Machine-learning estimates, not calculations

rhombohedral Al4C3(0001)/cubic K2O(111) interface; ML-estimated r2SCAN+rVV10; separation work 0.38 J/m^2
monoclinic Nb2Se(001)/orthorhombic W2C(010) interface; ML-estimated r2SCAN+rVV10; separation work 2.98 J/m^2
I41/amd CaCrO4(110) on Fm-3m HfO2(111); ML-estimated r2SCAN+rVV10; separation work 0.91 J/m^2
La(001) on N-ended TaN(0001) (tungsten carbide structure); ML-estimated r2SCAN+rVV10 (remark: this method has passed no lab check, and failed one on pairs that react); ideal work of separation (W_sep) 5.28 J/m^2
rhombohedral RbLuSe2(10-14)/cubic CsAu(110) interface; ML-estimated r2SCAN+rVV10; separation work 0.42 J/m^2
orthorhombic V3B4(001)/orthorhombic AuSn4(010) interface; ML-estimated r2SCAN+rVV10; separation work 3.14 J/m^2
fcc Co(110)/tetragonal KAgO(110) interface; ML-estimated r2SCAN+rVV10 (remark: this method failed a lab check: work of separation); separation work 1.44 J/m^2
B2 TbMg(110)/hexagonal ZnO(11-20) interface; ML-estimated r2SCAN+rVV10 (remark: this method failed a lab check: work of separation); separation work 2.69 J/m^2
cubic ScAuSn(110)/cubic MgAl2O4(110) interface; ML-estimated r2SCAN+rVV10; separation work 1.25 J/m^2
P63/mmc Be(10-11) on P21/m HfTe3(001); ML-estimated r2SCAN+rVV10; separation work 0.76 J/m^2
cubic Co2MnGa(110)/rhombohedral LaCuO3(10-14) interface; ML-estimated r2SCAN+rVV10; separation work 3.42 J/m^2
cubic Pd3Sn(111)/orthorhombic LaGaO3(110) interface; ML-estimated r2SCAN+rVV10 (remark: this method failed a lab check: work of separation); separation work 0.88 J/m^2
InSe(0001) (P6_3/mmc)/orthorhombic TaVO5(100) interface; ML-estimated r2SCAN+rVV10; separation work 0.15 J/m^2
α2-Ti3Al(0001)/cubic CaSe(100) interface; ML-estimated r2SCAN+rVV10 (remark: this method failed a lab check: work of separation); separation work 1.16 J/m^2
Cd(0001)–PdCoO2(01−12) interface; ML-estimated r2SCAN+rVV10 (remark: this method has passed no lab check, and failed one on pairs that react); ideal work of separation (W_sep) 1.28 J/m^2
hexagonal FeSn(0001)/monoclinic HfS3(001) interface; ML-estimated r2SCAN+rVV10 (remark: this method failed a lab check: work of separation); separation work 1.33 J/m^2